## zinc-blende strontium telluride, antisite tellurium on the strontium sublattice
ML-r²SCAN+rVV10 with HSE06 band edges results
remark: further charges may be stable
(0/-) charge transition level above the VBM: 2.06 eV

## YBe3N3 (space group Pm-3n, cubic), carbon replacing nitrogen
ML-DFT-HSE06 results
remark: further charges may be stable
(0/-) charge transition level above the VBM: 0.90 eV

## Ag2HgSnS4 (space group Pc), F on S's site
ML-r²SCAN with HSE06 band edges results
remark: further charges may be stable
(0/-) charge transition level above the VBM: 1.18 eV

## SrNiSe2 (space group Cmcm, orthorhombic), hydrogen interstitial defect
ML-r²SCAN with HSE06 band edges results
remark: further charges may be stable
(0/-) charge transition level above the VBM: 1.08 eV

## Ag2CdSiS4 (space group I-42m, tetragonal), silver-site vacancy
ML-DD-RSH-CAM results
remark: further charges may be stable
(0/-) charge transition level above the VBM: 0.14 eV

## Sr3GeO5 (space group P4/ncc, tetragonal), lithium replacing strontium
ML-DD-RSH-CAM results
remark: further charges may be stable
(0/-) charge transition level above the VBM: 2.29 eV

## HfTiO4 (space group P2/c), interstitial H
ML-DD-RSH-CAM results
remark: further charges may be stable
(0/-) charge transition level above the VBM: 5.05 eV

## HgZn3Se4 (space group Pmn21), Na on Zn's site
ML-DFT-HSE06 results
remark: further charges may be stable
(0/-) charge transition level above the VBM: 0.05 eV

## Mg16TeS15 (space group I-43m), Te on Mg's site
ML-r²SCAN with HSE06 band edges results
remark: further charges may be stable
(0/-) charge transition level above the VBM: 2.62 eV

## arsenic trisulfide (space group P21/c, monoclinic), tungsten replacing arsenic
ML-DFT-HSE06 results
remark: further charges may be stable
(0/-) charge transition level above the VBM: 2.06 eV

## scandium oxide (space group C2/m, monoclinic), scandium-site vacancy
ML-PBE0 results
remark: further charges may be stable
(0/-) charge transition level above the VBM: 1.29 eV

## SrS3 (space group Cmc21), interstitial H
ML-r²SCAN with HSE06 band edges results
remark: further charges may be stable
(0/-) charge transition level above the VBM: 0.73 eV